These calculated values have been blurred a little, so none is exact.

The entry for interstitial P (P<sub>i</sub>) diffusion in bulk 2H-WSe<sub>2</sub> (q=+1) (remark: r2SCAN's barrier changed by +0.12 eV from the smaller supercell to the larger, so it may not be converged in the cell's size; At the lowest form or the saddle a carrier is only weakly bound, and spreads over much of the supercell) records the approximate hybrid DFT (HSE06) migration barrier in the (0 0 1) plane as 1.52 eV.
Within approximate DFT (r2SCAN), the migration barrier in all three dimensions for interstitial Br (Br<sub>i</sub>) diffusion in ZnTe (q=+1) (remark: The final single points moved r2SCAN's barrier by -0.15 eV, so it depends on the k-points, or on which electronic state a run finds) comes to 0.61 eV.
In the case of Sn migration by the vacancy mechanism in HfO2 (Pca21, polar orthorhombic, on Hf's site, paired with a vacancy of Hf, charge -4) (remark: The r2SCAN search in the smaller supercell gave a path whose top lies 0.5 eV above this path's highest saddle in that same cell; The r2SCAN search in 96 sites also met a path whose top is at only about 2.2 eV), the barrier to migration in the [0 0 1] direction from approximate hybrid DFT (HSE06) is about 2.83 eV.
Result for diffusion of the Ge<sub>Ta</sub>-V<sub>Ta</sub> complex in rock-salt TaC (remark: The lowest form has the vacancy as far from the guest as the definition allows, so they may repel, and be kept together only by the definition), approximate DFT (r2SCAN) level, migration barrier in all three dimensions: about 4.38 eV.
For the barrier to migration in the [0 1 0] direction of diffusion of the Zn<sub>Ni</sub>-V<sub>Ni</sub> complex in orthorhombic NiSi, approximate DFT (r2SCAN) yields 2.57 eV.
At the approximate hybrid DFT (HSE06) level, the migration barrier in all three dimensions for diffusion of the Ti<sub>Zn</sub>-V<sub>Zn</sub> complex in zinc-blende ZnS (q=0) is about 1.4 eV.
For interstitial W (W<sub>i</sub>) diffusion in GaN (q=+2, unpaired electrons: 2), we find the approximate hybrid DFT (HSE06) migration barrier in the (0 0 1) plane to be 1.3 eV.
For interstitial Co (Co<sub>i</sub>) diffusion in zinc-blende ZnS (q=+1, unpaired electrons: 2), the migration barrier in all three dimensions expected from approximate hybrid DFT (HSE06) is about 0.37 eV.
Modelling diffusion of the Si<sub>Al</sub>-V<sub>Al</sub> complex in AlAs (q=-2) with approximate hybrid DFT (HSE06), one finds that the migration barrier in all three dimensions is about 2.40 eV.
Method: approximate hybrid DFT (HSE06); property: migration barrier in the (0 0 1) plane; structure: interstitial Cu (Cu<sub>i</sub>) diffusion in hexagonal La<sub>2</sub>O<sub>3</sub> (q=+1); value: about 0.27 eV.
